Estimates for ideal, clean interfaces

Q: What does estimated r²SCAN+rVV10 give for PbS (100) (Fm-3m) covered by NaO (10-10) (P-62m)?
A: The interface separation energy is 0.86 J m⁻².

Q: What does estimated r²SCAN+rVV10 give for BeS (100) (F-43m) covered by Ni2Ge (001) (Pnma) (remark: this method failed a lab check: work of separation)?
A: The interface separation energy is 1.77 J m⁻².

Q: What does estimated r²SCAN+rVV10 give for ZrTe (11-20) (P-6m2) covered by NbPd3 (001) (I4/mmm)?
A: The interface separation energy is 2.61 J m⁻².

Q: What does estimated r²SCAN+rVV10 give for P6222 NbGe2(10-10) on Fm-3m Mg2Sn(110) (remark: this method failed a lab check: work of separation)?
A: The interface separation energy is 1.74 J m⁻².